Surrogate-model predictions

Task: estimate the surrogate HSE06 hybrid DFT result for Y on Hf's site next to interstitial Hf in monoclinic HfO2 in P21/c.
Answer: pair binding energy for Fermi level at the host's own trapped hole's level (energy cost of separating the pair) 0.86 eV

Q: What does ML-HSE06 hybrid DFT give for the complex formed by carbon-site nitrogen and silicon-site aluminum (N_C–Al_Si) in 4H-SiC?
A: The pair binding energy for neutral defects (energy cost of separating the pair) is 3.94 eV.